Q: What does ML-HSE06+D3 give for Cd5Be(SH)S5Br in Cmc21?
A: The heat of formation is -0.75 eV per atom.

Q: What does ML-r2SCAN+D3 give for amorphous S₆₁Sb₂₇Se₁₂ (remark: a learned potential made the glass)?
A: The predicted band gap excluding tail states is 1.47 eV.

Task: estimate the ML-GW (G₀W₀@r2SCAN) result for Cs₂Sn(OH)₆ in P2₁/c, no. 14.
Answer: predicted energy band gap 7.03 eV

Q: What does ML-HSE06, on the structure from r2SCAN+U give for Tl₆Ti₂O₆Se in C2/m, no. 12?
A: The HSE06 electronic dielectric constant is 6.02.

Q: What does ML-r2SCAN meta-GGA give for SrCe₂Hg₃Te₈ in Pbam, no. 55 (temperature: 300 K)?
A: The lattice thermal conductivity κ_pure of isotopically pure material is 0.44 W/mK.

Task: estimate the ML model of a dielectric-dependent hybrid + spin-orbit coupling result for AgSbO3/BaTiO3 on KNbO3(001) (remark: this method failed a lab check).
Answer: barrier height for electrons going from AgSbO₃ to BaTiO₃ 1.90 eV

Task: estimate the ML-r2SCAN+rVV10 with HSE06 band edges result for the Ta (100) [Im3̄m]/Al₂Ge₂O₇ (111̄) [C2/c] interface, coincidence cell 2 (remark: this method failed a lab check).
Answer: electron Schottky barrier 0.82 eV

Task: estimate the ML-HSE06 hybrid DFT result for In₇P₅Te₃ in P2₁/m, no. 11.
Answer: predicted energy band gap 0.73 eV